Surrogate-model predictions

| Formula | Method | Remark | W_sep [J m-2] |
|---|---|---|---|
| bcc Mo(110) with a hexagonal AuSn(10-11) overlayer | estimated r2SCAN+rVV10 | - | 3 |
| tetragonal CuGaSe2(110) with a cubic Mo3Si(110) overlayer | estimated r2SCAN+rVV10 | this method failed a lab check: work of separation | 2.8 |
| tetragonal InGaSb2(001) [zincblende (100)] with a D03 Fe3Al(100) overlayer | estimated r2SCAN+rVV10 | this method failed a lab check: work of separation | 2.5 |
| 1T-PtTe2(0001) with a rhombohedral PdCoO2(01-15) overlayer | estimated r2SCAN+rVV10 | - | 1.6 |
| α-Ti3AlC2(0001) with an AlB2-type YSi2(10-11) overlayer | estimated r2SCAN+rVV10 | - | 3.5 |
| cubic CdSe(110) with a B2 YAg(100) overlayer | estimated r2SCAN+rVV10 | this method failed a lab check: work of separation | 2.3 |
| Ce(111)/SnO(001) stack | estimated r2SCAN+rVV10 | this method failed a lab check: a work of adhesion's change between two substrates | 0.9 |
| hexagonal Hf2S(0001) with a hexagonal Ti2InN(0001) overlayer | estimated r2SCAN+rVV10 | - | 4.1 |
| orthorhombic LiC(011) with a MAX-phase Ti2AlN(0001) overlayer | estimated r2SCAN+rVV10 | this method failed a lab check: work of separation | 2.5 |
| Pm-3m Ti3AlN(100) on Fm-3m Rb2O(111) | estimated r2SCAN+rVV10 | this method failed a lab check: work of separation | 0.4 |
| cubic Laves phase HfMo2(111) with a cubic ThN(111) overlayer | estimated r2SCAN+rVV10 | - | 3.7 |
| Sr(111)/Mo2C(110) stack | estimated r2SCAN+rVV10 | this method has passed no lab check, and failed one on pairs that react | 2.3 |
| B2 TiRe(110) with a cubic ZrN(100) overlayer | estimated r2SCAN+rVV10 | - | 3.4 |
| rhombohedral KPrO2(10-14) with an orthorhombic CaTiO3(010) overlayer | estimated r2SCAN+rVV10 | - | 2.1 |
| Cmc21 Bi2SiO5(100) on P4/nmm CaHBr(001) | estimated r2SCAN+rVV10 | - | 0.3 |
| hexagonal PtSn(10-10) with an orthorhombic SrNbO3(010) overlayer | estimated r2SCAN+rVV10 | - | 1.5 |
| I4/mcm Zr2Si(001) on P63/mmc WS2(0001) | estimated r2SCAN+rVV10 | this method failed a lab check: work of separation | 1.7 |
| monoclinic TiS3(10-1) with a rhombohedral Al2O3(01-12) overlayer | estimated r2SCAN+rVV10 | - | 0.5 |
| AlB2-type YSi2(11-20) with a rhombohedral Ni3C(11-23) overlayer | estimated r2SCAN+rVV10 | - | 3.2 |
| monoclinic Co2Al9(001) with a tetragonal FePt(001) overlayer | estimated r2SCAN+rVV10 | - | 4.9 |
| Pm-3m LuMg(100) on I4/mmm La2O2Te(102) | estimated r2SCAN+rVV10 | this method failed a lab check: work of separation | 1.5 |
| hexagonal CrSi2(10-10) with an antiperovskite Ti3InN(100) overlayer | estimated r2SCAN+rVV10 | this method failed a lab check: work of separation | 3.9 |
| rhombohedral Cs2O(0001) with a D88 Ti5Si3(10-11) overlayer | estimated r2SCAN+rVV10 | this method failed a lab check: work of separation | 1 |
| MoSi2-type OsAl2(001) with a cubic CaO(100) overlayer | estimated r2SCAN+rVV10 | - | 1 |